ML-DFT-r2SCAN gives a-Si0.755C0.17N0.074:H (6 at.% H, mass density 2.264 g cm⁻³) (remark: a learned potential made the glass) a static dielectric constant of 15.4. ML-DFT-r2SCAN gives amorphous In59Ga27Zn14 oxide (remark: a learned potential made the glass) a static dielectric constant of 14.7.